Machine-learning estimates for materials that may not exist (not simulated directly)

When amorphous Si₀.₅₇Ta₀.₄₃OxNy (N/(N+O) = 0.37) is calculated with an ML model of a learned potential, the volumetric mass density is 4.99 g/cm^3.
We ran an ML model of a learned potential on amorphous As59Sc29Ti12 oxide and found that its volumetric mass density is 3.72 g/cm^3.
We ran an ML model of a learned potential on amorphous Ge₈Sb₂₁Se₇₁ and found that its volumetric mass density is 4.75 g/cm^3.
We ran an ML model of a learned potential on amorphous Ga₁₁Sb₃₁Se₄₄Te₁₄ and found that its volumetric mass density is 5.30 g/cm^3.